Properties predicted by machine learning for real and hypothetical materials:

With ML-r2SCAN+U, we obtain for Sr₂VO(AsO₄)₂ (space group #14) an electron effective mass m* of 11.4 m0.